Properties predicted by machine learning for known or invented materials:

compound, symmetry, functional, result
LaPt2P2, I4/mmm, ML-r²SCAN, lattice vibrational free energy at 298 K -34 meV per atom
monoclinic SrCu₂(TeO₃)₂Cl₂, P2₁, ML-r²SCAN, longitudinal wave velocity 4.10 km s⁻¹